Neural-network predictions for known or invented materials.

* c-BN(110)–TiAl3 interface: ML-r2SCAN energy per unit interface area 3.2 J m⁻²
* CaMoO4(001) (I41/a) with a Mo5Si3(101) (I4/mcm) overlayer: ML-r2SCAN+rVV10 with HSE06 band edges (remark: this method failed a lab check) n-type barrier height 0.5 eV
* thulium copper iodide TmCu3I6 [P-31m], (2-1-11) slab: ML-r2SCAN E_surf 0.1 J m⁻²
* Al-Si-Ti-O-N glass (cation ratio Al:Si:Ti = 42:42:16, N/(N+O) = 0.4): ML-r2SCAN+rVV10 (remark: a learned potential made the glass) Young's modulus (Y) 161 GPa
* Fm-3m NaCl(100) on P312 SrGeTeO6(11-20): ML-r2SCAN+rVV10 (remark: this method failed a lab check) work per unit area to separate the interface into two free surfaces 0.5 J m⁻²
* Al(Hg) alloy at 450 K: ML-r2SCAN ΔG_seg at grain boundaries -0.4 eV
* NiSi2(110)–single-layer α-In2Se3 (octahedral In down) interface: ML-r2SCAN+rVV10 with HSE06 band edges (remark: this method failed a lab check) n-type barrier height -0.4 eV
* aluminum tantalum nitride AlTaN2 [P63/mmc]: ML-r2SCAN isotope-pure κ_ph at T = 300 K, averaged over directions (BTE, r2SCAN) 59 W/mK
* Ag2MgSiTe4 [I-42m], V on Ag's site, in the growth that favours it most: ML-r2SCAN+rVV10 with HSE06 band edges (remark: further charges may be stable) ΔH_f (E_F = E_VBM + E_g/2) 1.7 eV
* hafnium yttrium carbide Hf2YC2 [C2/c], (010) slab: ML-r2SCAN work function 2.9 eV
* SrSb2O6(11-20) (P-31m) with a Pd5B2(100) (C2/c) overlayer: ML-r2SCAN+rVV10 with HSE06 band edges (remark: this method failed a lab check) n-type barrier height 1.2 eV
* elemental bismuth (Bi) [R-3m], dilute-limit Cu incorporation: ML-r2SCAN+rVV10 solution energy E_sol (elemental solute reference) 1.6 eV